Properties predicted by machine learning for possibly hypothetical materials (not first-principles results).

compound, functional, valence-band offset (film minus the substrate) [eV]
Ia-3 Mg3P2(100)/Pnnm CaCl2(100), ML-r²SCAN+rVV10 with HSE06 band edges, 3.23